Estimates for ideal, clean interfaces

Within ML-r2SCAN+rVV10, FeRh(100) on a HgCdTe2(001) [zincblende (100)] substrate (remark: this method failed a lab check: work of separation) is found to have a work of separation of 2.03 J/m². Within ML-r2SCAN+rVV10, Ni2Si(100) on a SrBr2(100) substrate (remark: this method failed a lab check: work of separation) is found to have a work of separation of 0.94 J/m². Within ML-r2SCAN+rVV10, BaS(100) on a Te2SO7(010) substrate is found to have a work of separation of 0.21 J/m². TbHg(110) on a Nb3Pt(110) substrate was studied in ML-r2SCAN+rVV10, where its work of separation equals 3.3 J/m². Within ML-r2SCAN+rVV10, V2GaC(0001) on a Sn(110) substrate is found to have a work of separation of 3.13 J/m². Within ML-r2SCAN+rVV10, hexagonal C(0001) on a Cu2O(110) substrate (remark: this method failed a lab check: work of separation) is found to have a work of separation of 0.65 J/m². Within ML-r2SCAN+rVV10, P6/mmm ZrB2(10-11) on Fm-3m YH2(110) is found to have a work of separation of 1.96 J/m². Within ML-r2SCAN+rVV10, TaN(10-10) [P-62m] on a Mo3Ga(100) substrate is found to have a work of separation of 5.08 J/m². Within ML-r2SCAN+rVV10, Ni3C(11-23) on a Zn(0001) substrate is found to have a work of separation of 2.8 J/m². Within ML-r2SCAN+rVV10, the Sr(111)/B-terminated ScB2(0001) interface (remark: this method has passed no lab check, and failed one on pairs that react) is found to have a work of separation of 3.15 J/m². Co2MnAl(100) on a monoclinic MoO2(010) substrate was studied in ML-r2SCAN+rVV10, where its work of separation equals 2.9 J/m². Within ML-r2SCAN+rVV10, P-3m1 Ni2In3(01-11) on Fd-3m TiW(111) [bcc (111)] is found to have a work of separation of 3.16 J/m². Within ML-r2SCAN+rVV10, NdZn(111) on a LaSn3(111) substrate is found to have a work of separation of 1.89 J/m². R-3 Mo3Te4(10-11) on Pm-3n Mo3Ge(100) was studied in ML-r2SCAN+rVV10, where its work of separation equals 2.41 J/m². In(101) on a TlInTe2(110) substrate was studied in ML-r2SCAN+rVV10 (remark: this method failed a lab check: work of separation), where its work of separation equals 0.69 J/m². the Mg(0001)/Zr-terminated Zr2SnC(0001) interface was studied in ML-r2SCAN+rVV10 (remark: this method has passed no lab check, and failed one on pairs that react), where its work of separation equals 2.4 J/m². Within ML-r2SCAN+rVV10, ScPt(110) on a SrNb2O6(010) substrate (remark: this method failed a lab check: work of separation) is found to have a work of separation of 1.53 J/m². Ba(110) on Na2O(110) (antifluorite structure) was studied in ML-r2SCAN+rVV10 (remark: this method failed a lab check: a work of adhesion's change between two substrates), where its work of separation equals 0.83 J/m². Ag(110) on a Hf5Al3N(10-11) substrate was studied in ML-r2SCAN+rVV10, where its work of separation equals 2.72 J/m². Within ML-r2SCAN+rVV10, Cmcm TiSi2(010) on Pbca ZnSb(100) (remark: this method failed a lab check: work of separation) is found to have a work of separation of 1.62 J/m². AlSb(111)B on a NaNO3(0001) substrate was studied in ML-r2SCAN+rVV10, where its work of separation equals 0.4 J/m². Within ML-r2SCAN+rVV10, Ag(111) on an InAs(100) substrate (remark: this method failed a lab check: work of separation) is found to have a work of separation of 1.11 J/m². Within ML-r2SCAN+rVV10, RhSi(100) on a Mo5Si3(100) substrate is found to have a work of separation of 4.12 J/m². Within ML-r2SCAN+rVV10, TaSe3(001) on a Na2PtO2(011) substrate (remark: this method failed a lab check: work of separation) is found to have a work of separation of 0.62 J/m².